Estimates, from a fitted model

# ML-estimated band gap [eV]; ML-estimated melting point [K]; ML-estimated optical dielectric constant
SFe(AsO3)2: 2.81 816 3.45
Al4W4S11: 1.66 1545 7.9
I0.02N1.98H8TeCl6: 3.01 381 3.22
CrSeBr: 1.33 1131 7.5
hexagonal Ge3Hg4Se9F2 [P63]: 1.91 806 7.3
tetragonal BeCu2SnTe4 [I-4]: 0.88 1062 11.0
orthorhombic RbCeSnSe4 [P212121]: 1.79 1181 5.1
Ga0.832In0.168As0.13Sb0.87: 0.57 932 14.5
RbAg2P3Se6: 2.09 777 6.8
Hf0.5Ta0.5N0.2O1.8: 2.97 2211 5.1
Rb3TmTe3: 2.27 1142 4.35
Cu0.53Fe0.513Co0.027Cr2.05Se4: 0.58 1311 12.6
Y3Mg2Tl3Te2S6: 1.97 1459 6.7
CsSnF0.21Br2.79: 1.88 682 4.87
SrMgZnN2: 2.17 1498 5.5
Cd4Au2I3: 1.94 702 6.7
Sc2Cr3Br15: 1.98 801 4.17
Sr4MgH10: 3.58 1106 4.00
Er0.7Y0.3FeO3: 1.96 1925 5.1
Rb3Bi2Cl9: 3.02 848 3.43
Na3V5O14: 1.13 1003 4.75
SnB1.3Au0.7O3F2: 2.88 917 3.03
Mg2Ti(NCl)2: 2.48 1414 4.35
Mo0.7W0.3Te2: 0.51 1382 15.8